Estimates, from a fitted model

# ML-estimated refraction index; ML-estimated formation enthalpy [eV atom⁻¹]
Li2H5C10N3O4, 1.71, -0.40
CdCa2BaSb2Se, 3.31, -1.24
ZnH4NCl3, 1.62, -0.89
V2TiO7, 2.15, -2.61
Ge2KNO6, 1.65, -1.41
Ca0.38Sr0.2635Co0.0465Ba0.31F2, 1.44, -4.07
KLaO8Si3, 1.61, -3.27
Ag2H8SiBr6, 1.80, -0.41